1. triclinic Cu12Mo5O17 (P-1): ML-r2SCAN+U estimated dE_g/d ln V -0.02 eV
2. tetragonal MgCdSi2As4 (I-4): ML-r2SCAN meta-GGA estimated dE_g/d ln V -2.13 eV
3. ZnFe2(P2O7)2 (P21/c): ML-r2SCAN+U estimated dE_g/d ln V -1.95 eV
4. hexagonal Y3CuSnSe7 (P63): ML-r2SCAN+rVV10 estimated dE_g/d ln V -1.06 eV
5. Mn4Co3Sn2S3O20 (Cm): ML-r2SCAN+U estimated dE_g/d ln V 1.56 eV
6. monoclinic Zn2SnGeAs4 (C2): ML-r2SCAN meta-GGA estimated dE_g/d ln V -5.50 eV
7. cubic NaYRuH6 (F-43m): ML-r2SCAN meta-GGA estimated dE_g/d ln V -1.15 eV
8. orthorhombic Sr5TeSe4 (Immm): ML-r2SCAN+rVV10 estimated dE_g/d ln V 2.32 eV
9. SrNi(SiO3)2 (R-3): ML-r2SCAN+U estimated dE_g/d ln V -1.69 eV
10. tetragonal LaSbO4 (I41/amd): ML-r2SCAN meta-GGA estimated dE_g/d ln V -3.21 eV
11. orthorhombic Ba4CaZr5O15 (I212121): ML-r2SCAN meta-GGA estimated dE_g/d ln V -2.20 eV
12. triclinic SnMo3(PO4)6 (P1): ML-r2SCAN+U estimated dE_g/d ln V -0.77 eV
13. monoclinic SrZrSn3O9 (Cc): ML-r2SCAN meta-GGA estimated dE_g/d ln V -7.25 eV
14. triclinic Cd(C2H6AuS)2(SCN)2 (P-1): ML-r2SCAN+rVV10 estimated dE_g/d ln V 1.37 eV
15. Sm7YO12 (I212121): ML-r2SCAN meta-GGA (remark: 4f levels left out) estimated dE_g/d ln V -2.95 eV
16. orthorhombic Cs3PO4 (Pnma): ML-r2SCAN meta-GGA estimated dE_g/d ln V -5.16 eV
17. Sr2TaMn2Se3O16 (P-1): ML-r2SCAN+U estimated dE_g/d ln V 1.61 eV
18. BaGaF5 (C2221): ML-r2SCAN meta-GGA estimated dE_g/d ln V -4.42 eV
19. monoclinic P16H14CaN2O4 (C2/c): ML-r2SCAN+rVV10 estimated dE_g/d ln V 1.87 eV
20. Li2Nb4O11 (R-3c): ML-r2SCAN meta-GGA estimated dE_g/d ln V -2.20 eV
21. orthorhombic Na3ScN2 (Ibam): ML-r2SCAN meta-GGA estimated dE_g/d ln V -3.73 eV
22. tetragonal Mg30MnVO32 (P4/mmm): ML-r2SCAN+U estimated dE_g/d ln V -6.31 eV
23. Ag2NiGaF7 weberite: ML-r2SCAN+U estimated dE_g/d ln V 1.43 eV
24. HgZn2Se3 (Fdd2): ML-r2SCAN meta-GGA estimated dE_g/d ln V -2.98 eV